ScCu$_5$Au$_6$ [Cmmm] was studied in ML-r2SCAN meta-GGA, where its minimum Drude plasma frequency over polarization directions equals 5.28 eV.
Nb$_6$Bi$_3$Sb$_5$ [Pc] was studied in ML-r2SCAN meta-GGA, where its minimum Drude plasma frequency over polarization directions equals 1.33 eV.
Within ML-r2SCAN meta-GGA, Ba$_3$PtZn$_2$ [Cmmm] is found to have a minimum Drude plasma frequency over polarization directions of 3.10 eV.
Sc$_3$TaIn$_4$Cu$_2$ [P4mm] was studied in ML-r2SCAN meta-GGA, where its minimum Drude plasma frequency over polarization directions equals 2.20 eV.
Ta2La [I4/mmm] was studied in ML-r2SCAN meta-GGA, where its minimum Drude plasma frequency over polarization directions equals 3.58 eV.
Cr2Ga [I4/mcm] was studied in ML-r2SCAN meta-GGA, where its minimum Drude plasma frequency over polarization directions equals 1.57 eV.
Within ML-r2SCAN meta-GGA, Sr$_2$Ga$_5$Au$_4$ [Fmmm] is found to have a minimum Drude plasma frequency over polarization directions of 3.79 eV.
Within ML-r2SCAN meta-GGA, Sc$_6$PtBi$_2$ [P$\bar{6}$2m] is found to have a minimum Drude plasma frequency over polarization directions of 1.42 eV.